Machine-learning estimates, not calculations

Crystal  Method  Remark  Work of separation [J/m2]
P63/mmc C(0001) grown on I-42d CuAlTe2(110)  ML-r2SCAN+rVV10  this method failed a lab check: work of separation  0.27
I4mm BaSrTi2O6(110) [perovskite (100)] grown on I-4 Cu2ZnSnS4(001)  ML-r2SCAN+rVV10  -  1.15
Imm2 Cu2GeTe3(010) grown on Pm-3m TiTc(110)  ML-r2SCAN+rVV10  -  2.25
P4/mbm Hf3Si2(110) grown on Pbam Y4C5(010)  ML-r2SCAN+rVV10  -  3.8
Pm-3n Nb3Au(100) on Fm-3m LaMg3(100)  ML-r2SCAN+rVV10  -  2.87
Pm-3n Nb3Te(111) grown on P4/nmm CaHCl(001)  ML-r2SCAN+rVV10  this method failed a lab check: work of separation  0.61
Pmmn Cu3Al(100) grown on R-3c Ga2O3(10-11)  ML-r2SCAN+rVV10  this method failed a lab check: work of separation  2.11
P63/mmc Ti(0001) grown on Fm-3m YP(100)  ML-r2SCAN+rVV10  -  2.47